a-SiO<sub>2</sub>/TmO_x/a-HfO<sub>2</sub> by ML-r2SCAN meta-GGA (remark: a learned potential made the glass; this method failed a lab check; the HfO2 is largely crystalline) => change in threshold voltage -0.244 V
amorphous SiO2/HfO2 with an oxide layer of 75% Li and 25% Be by ML-r2SCAN meta-GGA (remark: a learned potential made the glass; this method failed a lab check; the HfO2 is largely crystalline) => change in threshold voltage -0.677 V
(Nb,U)O<sub>x</sub>-inserted amorphous SiO<sub>2</sub>/HfO<sub>2</sub> (inserted cations: 75% Nb, 25% U) by ML-r2SCAN meta-GGA (remark: a learned potential made the glass; this method failed a lab check; the HfO2 is largely crystalline) => change in threshold voltage -0.259 V
(Gd,Sr)O<sub>x</sub>-inserted amorphous SiO<sub>2</sub>/HfO<sub>2</sub> (inserted cations: 50% Gd, 50% Sr) by ML-r2SCAN meta-GGA (remark: a learned potential made the glass; this method failed a lab check; the HfO2 is largely crystalline) => change in threshold voltage -0.859 V
(Eu,Nb)O<sub>x</sub>-inserted amorphous SiO<sub>2</sub>/HfO<sub>2</sub> (inserted cations: 75% Eu, 25% Nb) by ML-r2SCAN meta-GGA (remark: a learned potential made the glass; this method failed a lab check; the HfO2 is largely crystalline) => change in threshold voltage -0.315 V
(Cs,Rb)O<sub>x</sub>-inserted amorphous SiO<sub>2</sub>/HfO<sub>2</sub> (inserted cations: 75% Cs, 25% Rb) by ML-r2SCAN meta-GGA (remark: a learned potential made the glass; this method failed a lab check; the HfO2 is largely crystalline) => change in threshold voltage -2.193 V
a-SiO<sub>2</sub>/BiO_x/a-HfO<sub>2</sub> by ML-r2SCAN meta-GGA (remark: a learned potential made the glass; this method failed a lab check; the HfO2 is largely crystalline) => change in threshold voltage -0.719 V
amorphous SiO2/HfO2 with an oxide layer of Ta, at 3.6×10¹⁴ cations/cm² by ML-r2SCAN meta-GGA (remark: a learned potential made the glass; this method failed a lab check; the HfO2 is largely crystalline) => change in threshold voltage -0.220 V
(Sm,Ac)O<sub>x</sub>-inserted amorphous SiO<sub>2</sub>/HfO<sub>2</sub> (inserted cations: 75% Sm, 25% Ac) by ML-r2SCAN meta-GGA (remark: a learned potential made the glass; this method failed a lab check; the HfO2 is largely crystalline) => change in threshold voltage -0.528 V
(Cs,Sc)O<sub>x</sub>-inserted amorphous SiO<sub>2</sub>/HfO<sub>2</sub> (inserted cations: 75% Cs, 25% Sc) by ML-r2SCAN meta-GGA (remark: a learned potential made the glass; this method failed a lab check; the HfO2 is largely crystalline) => change in threshold voltage -1.746 V
amorphous SiO2/HfO2 with an oxide layer of 75% Ba and 25% In by ML-r2SCAN meta-GGA (remark: a learned potential made the glass; this method failed a lab check; the HfO2 is largely crystalline) => change in threshold voltage -1.149 V
(Be,Sn)O<sub>x</sub>-inserted amorphous SiO<sub>2</sub>/HfO<sub>2</sub> (inserted cations: 75% Be, 25% Sn) by ML-r2SCAN meta-GGA (remark: a learned potential made the glass; this method failed a lab check; the HfO2 is largely crystalline) => change in threshold voltage 0.064 V
(Tb,W)O<sub>x</sub>-inserted amorphous SiO<sub>2</sub>/HfO<sub>2</sub> (inserted cations: 50% Tb, 50% W) by ML-r2SCAN meta-GGA (remark: a learned potential made the glass; this method failed a lab check; the HfO2 is largely crystalline) => change in threshold voltage -0.229 V
(B,V)O<sub>x</sub>-inserted amorphous SiO<sub>2</sub>/HfO<sub>2</sub> (inserted cations: 75% B, 25% V) by ML-r2SCAN meta-GGA (remark: a learned potential made the glass; this method failed a lab check; the HfO2 is largely crystalline) => change in threshold voltage -0.163 V
(Al,P)O<sub>x</sub>-inserted amorphous SiO<sub>2</sub>/HfO<sub>2</sub> (inserted cations: 75% Al, 25% P) by ML-r2SCAN meta-GGA (remark: a learned potential made the glass; this method failed a lab check; the HfO2 is largely crystalline) => change in threshold voltage 0.055 V
amorphous SiO2/HfO2 with an oxide layer of U, at 3.6×10¹⁴ cations/cm² by ML-r2SCAN meta-GGA (remark: a learned potential made the glass; this method failed a lab check; the HfO2 is largely crystalline) => change in threshold voltage -0.257 V
amorphous SiO2/HfO2 with an oxide layer of 50% Ho and 50% Zr by ML-r2SCAN meta-GGA (remark: a learned potential made the glass; this method failed a lab check; the HfO2 is largely crystalline) => change in threshold voltage -0.209 V
amorphous SiO<sub>2</sub>/HfO<sub>2</sub> stack with a layer of gallium oxide at a cation areal density of 3.6×10¹⁴ cm⁻² by ML-r2SCAN meta-GGA (remark: a learned potential made the glass; this method failed a lab check; the HfO2 is largely crystalline) => change in threshold voltage 0.134 V
amorphous SiO<sub>2</sub>/HfO<sub>2</sub> with a mixed-oxide dipole layer (50% Dy, 50% Sn, 3.6×10¹⁴ cations/cm²) by ML-r2SCAN meta-GGA (remark: a learned potential made the glass; this method failed a lab check; the HfO2 is largely crystalline) => change in threshold voltage -0.201 V
(Ga,Y)O<sub>x</sub>-inserted amorphous SiO<sub>2</sub>/HfO<sub>2</sub> (inserted cations: 50% Ga, 50% Y) by ML-r2SCAN meta-GGA (remark: a learned potential made the glass; this method failed a lab check; the HfO2 is largely crystalline) => change in threshold voltage -0.173 V
amorphous SiO2/HfO2 with an oxide layer of 50% Al and 50% Ba by ML-r2SCAN meta-GGA (remark: a learned potential made the glass; this method failed a lab check; the HfO2 is largely crystalline) => change in threshold voltage -0.737 V
amorphous SiO2/HfO2 with an oxide layer of 75% Lu and 25% Ce by ML-r2SCAN meta-GGA (remark: a learned potential made the glass; this method failed a lab check; the HfO2 is largely crystalline) => change in threshold voltage -0.321 V
(Li,Ta)O<sub>x</sub>-inserted amorphous SiO<sub>2</sub>/HfO<sub>2</sub> (inserted cations: 50% Li, 50% Ta) by ML-r2SCAN meta-GGA (remark: a learned potential made the glass; this method failed a lab check; the HfO2 is largely crystalline) => change in threshold voltage -0.634 V
amorphous SiO<sub>2</sub>/HfO<sub>2</sub> with a mixed-oxide dipole layer (50% Ce, 50% Yb, 3.6×10¹⁴ cations/cm²) by ML-r2SCAN meta-GGA (remark: a learned potential made the glass; this method failed a lab check; the HfO2 is largely crystalline) => change in threshold voltage -0.345 V